Estimated by a model fitted to DFT

Formula; Theory; Remark; W_sep [J m-2]
TbZn(110) (Pm-3m)/InF3(01-12) (R-3c) interface; surrogate r2SCAN+rVV10; this method failed a lab check: work of separation; 3
TmTl(110) (Pm-3m)/Ti6O(0001) (P-31c) interface; surrogate r2SCAN+rVV10; -; 2.99
ZrB2(10-11) (P6/mmm)/TiO2(100) (P4_2/mnm) interface; surrogate r2SCAN+rVV10; this method failed a lab check: work of separation; 1.58
MoB(001) (I4_1/amd)/Ag3Sn(100) (Pmmn) interface; surrogate r2SCAN+rVV10; -; 2.23
Ba(110)/CaZrO3(001); surrogate r2SCAN+rVV10; this method failed a lab check: a work of adhesion's change between two substrates; 0.75
Au(001) on HfSi2(111) (C49 structure); surrogate r2SCAN+rVV10; this method has passed no lab check, and failed one on pairs that react; 2.44
Os(10-11) (P6_3/mmc)/TbAs(100) (Fm-3m) interface; surrogate r2SCAN+rVV10; -; 2.99
IrO2(100) (P4_2/mnm)/Cu2GeSe3(010) (Cc) interface; surrogate r2SCAN+rVV10; this method failed a lab check: work of separation; 1.46
CaSe(100) (Fm-3m)/CaMg2N2(0001) (P-3m1) interface; surrogate r2SCAN+rVV10; -; 0.62
Y2BiO2(103) (I4/mmm)/MgAu(100) (Pm-3m) interface; surrogate r2SCAN+rVV10; -; 1.42
Rh(111) on YVO4(100) (zircon structure); surrogate r2SCAN+rVV10; this method failed a lab check: a work of adhesion's change between two substrates; 1.11
Y2C(10-14) (R-3m)/AuZn(110) (Pm-3m) interface; surrogate r2SCAN+rVV10; -; 2.5
PbS(110) (Fm-3m)/Th3P4(110) (I-43d) interface; surrogate r2SCAN+rVV10; -; 1.28
Pd4S(100) (P-42_1c)/TaVO5(100) (Pnma) interface; surrogate r2SCAN+rVV10; this method failed a lab check: work of separation; 0.71
P63/mmc Ti2GaN(0001) on Fm-3m ZrC(100); surrogate r2SCAN+rVV10; -; 3.78
CdP2(100) (Pna2_1)/PbTi3O7(100) (P2_1/m) interface; surrogate r2SCAN+rVV10; -; 0.64
CaSnO3(0001) (R-3)/Ba2PCl(0001) (R-3m) interface; surrogate r2SCAN+rVV10; -; 0.21
Hf5Te4(110) (I4/m)/Pd4S(110) (P-42_1c) interface; surrogate r2SCAN+rVV10; -; 2.55
Pd4Se(100) (P-42_1c)/LaCu2(10-11) (P6/mmm) interface; surrogate r2SCAN+rVV10; -; 3.54
Ni3P(101) (I-4)/Pt3Si(110) (C2/m) interface; surrogate r2SCAN+rVV10; -; 3.18
Fm-3m YSe(100) on I4/m Ga2Te5(121); surrogate r2SCAN+rVV10; this method failed a lab check: work of separation; 1.38
TaRu(110) (P4/mmm)/KBr(110) (Fm-3m) interface; surrogate r2SCAN+rVV10; this method failed a lab check: work of separation; 0.65
Pa-3 ZnSe2(110) on Fm-3m ZrO2(110); surrogate r2SCAN+rVV10; -; 0.79
YGe3(021) (Cmcm)/Th(110) (Fm-3m) interface; surrogate r2SCAN+rVV10; -; 2.64